compound  symmetry  method  result
orthorhombic Ba3CrO4  P2_12_12_1  ML-r²SCAN+U and HSE06  ε∞ 4.2
SnS  Cmcm  ML-DFT-r2SCAN  ε∞ 15
monoclinic Cu3Ni2O6Ta  C2/m  ML-DFT-HSE06  ε∞ 5.3
AlGaAg4B2Te4O4  P-1  ML-DFT-r2SCAN  ε∞ 7.0
monoclinic Dy2NiO6Pt  P2_1/c  ML-DFT-HSE06  ε∞ 5.1
monoclinic Bi2MnO4  C2/m  ML-DFT-r2SCAN  r2SCAN electronic dielectric constant 6.0
tetragonal I6N4O5Y4Zr4  P-4m2  ML-DFT-r2SCAN  r2SCAN electronic dielectric constant 5.2
triclinic AgCaO8W2  P-1  ML-DFT-r2SCAN  ε∞ 6.4
tetragonal Ca9Cs6Eu3P4Sb6  P-4m2  ML-DFT-HSE06  ε∞ 5.7
tetragonal ordered Mg0.5Zn0.5BeTe2  I-4  ML-DFT-r2SCAN  r2SCAN electronic dielectric constant 6.6
monoclinic MnO10Si2V2  P2_1/c  ML-r²SCAN+U and HSE06  ε∞ 3.8
monoclinic Ca3Ir2MoO12  P2_1/c  ML-DFT-r2SCAN  ε∞ 9